| formula | space group | case | method | remark | result |
|---|---|---|---|---|---|
| Si0.625Ge0.3125Sn0.0625/Si0.46875Ge0.53125 on Si(110) | - | - | ML-HSE06 + SOC | this method failed a lab check | conduction band lineup (second layer measured from the first layer) 0.16 eV |
| cubic WMn | Pm3̄m, no. 221 | (100) facet | ML-r2SCAN | - | work function φ 3.73 eV |
| tetragonal CoNi₉Zn₂ | P4/mmm, no. 123 | - | ML-r2SCAN | - | estimated energy band gap 0.00 eV |
| P-3m1 SrMg2Sb2(0001) on Fm-3m NaH(100) | - | - | ML-r2SCAN+rVV10 | this method failed a lab check | W_sep 0.54 J/m² |
| amorphous Zr₂₈Sc₆.₁Hf₄.₂O₃₇.₆N₂₄ | - | - | ML-r2SCAN with HSE06's shift | a learned potential made the glass; this method failed a lab check | estimated E_g (Tauc) 3.23 eV |
| bcc cobalt | - | dilute-limit Ti incorporation | ML-r2SCAN | - | heat of solution with respect to the pure elemental solute -0.91 eV |
| K5Li3Ba4Mg4H24 | R3m | - | ML-r2SCAN | - | electronic part of the relative permittivity at the r²SCAN level 3.56 |
| orthorhombic BaSr₅Au₆ | Cmmm, no. 65 | - | ML-r2SCAN | - | room-temperature resistivity 25.1 uOhm cm |
| NiP2O6 | C2/m | - | ML-r2SCAN+U | - | bulk modulus B_0 82 GPa |
| Fe3Pt | Pm-3n | (111) surface | ML-r2SCAN+rVV10 | - | work function φ 4.29 eV |
| tetragonal HfTa₂Sn | P4₂/mmc, no. 131 | - | ML-r2SCAN, from the Fermi surface | - | average unscreened plasma frequency 3.66 eV |
| orthorhombic CdGaSbTe | Pmm2, no. 25 | - | ML-r2SCAN | - | electronic part of the relative permittivity at the r²SCAN level 12.0 |
| amorphous (Si₀.₇₉Ti₀.₂₁)O₂ | - | - | ML-r2SCAN | a learned potential made the glass | formation energy per atom (ΔE_f) -2.94 eV atom⁻¹ |
| ZrTaGa4 | I-4m2 | - | ML-PBEsol | - | heat of formation -0.41 eV atom⁻¹ |
| trigonal CsUS₃ | P3̄1m, no. 162 | (0001) facet | ML-r2SCAN+rVV10 | - | valence band maximum below the vacuum level 3.63 eV |
| monoclinic TaIrSe₄ | Cm, no. 8 | - | ML-HSE06 | - | estimated energy band gap 0.86 eV |
| monoclinic Ba₃Be₂₄Zn₇CuSe₄₁ | Cm, no. 8 | - | ML-r2SCAN+rVV10 | - | bulk modulus B_0 64 GPa |
| orthorhombic Nb₈Se₆S₃ | Pmmn, no. 59 | (010) facet | ML-r2SCAN | - | surface energy per unit area 0.53 J/m² |
| RuO₂/Ga₂AsP(001) interface | - | - | ML-r2SCAN | - | interfacial energy σ -1.68 J/m² |
| orthorhombic GeTeS | Pmm2, no. 25 | - | ML-r2SCAN+rVV10 | without LO-TO splitting | maximum zone-center phonon frequency (no LO-TO splitting) 371 cm⁻¹ |
| trigonal Ga₂NiTe₄ | P3̄m1, no. 164 | - | ML-r2SCAN+rVV10 | - | rigidity modulus 18.5 GPa |
| rhombohedral Co₃Ni₄ | R3̄m, no. 166 | (101̄1) facet | ML-r2SCAN | - | work function φ 4.65 eV |
| a-Be₀.₆In₀.₄O₁.₂/GaN gate stack | - | - | ML-r2SCAN with hybrid band edges | a learned potential made the glass; this method failed a lab check | electron injection barrier -0.24 eV |
| Er5Sb3 | P63/mcm | (10-12) surface | ML-r2SCAN+rVV10 | - | surface energy per unit area 1.13 J/m² |
| Al₄C₃(0001) with a NbAs(101) overlayer | - | - | ML-r2SCAN+rVV10 | this method failed a lab check | W_sep 1.25 J/m² |
| trigonal Ga₃IrPtSe₄S₄ | P3̄m1, no. 164 | - | ML-r2SCAN+rVV10 | - | rigidity modulus 24.2 GPa |
| Ir(111) coating on TaN-terminated Ta₂N(112̄1) | - | - | ML-r2SCAN+rVV10 | this method failed a lab check | W_sep 5.25 J/m² |
| tetragonal Mg₂VO₄ | I4₁/amd, no. 141 | (101) facet, from the bulk band edges | ML-r2SCAN+U | - | valence band maximum below the vacuum level 3.76 eV |
| tetragonal CrCu₂PtRh₂Au₈ | P4/nmm, no. 129 | - | ML-r2SCAN | - | free-carrier plasma frequency 4.70 eV |
| rhombohedral sodium hexafluoroyttrate | R3, no. 146 | (0001) facet | ML-r2SCAN+rVV10 | - | surface energy per unit area 0.54 J/m² |
| cubic hafnium disulfide | Fd3̄m, no. 227 | Nb at the Hf position | ML-HSE06 | further charges may be stable | ε(+/0) − E_v 1.04 eV |